Approximate values: calculated results with some random noise added.

Property: hole injection barrier; system: PtSi on a Si(111) substrate, with segregated Se (remark: this method failed its lab check); approximate r2SCAN with HSE06 band edges value: 1.12 eV.
For amorphous Al0.6Zr0.4O1.7/4H-SiC (remark: a learned potential made the glass), we find the approximate r2SCAN with hybrid band edges hole tunneling barrier to be 2.32 eV.
We consider a film of IrZr on amorphous ZrO2 (remark: a learned potential made the glass; doubtful), for which the approximate r2SCAN with HSE06 band edges hole injection barrier is about 4.4 eV.
Q: What is the approximate r2SCAN+rVV10 with HSE06 band edges hole injection barrier for the Ti3C2Cl2/HfS2 monolayer junction (remark: this method failed a lab check: a barrier's change between two contacts, against spectra)? A: about 1.63 eV.
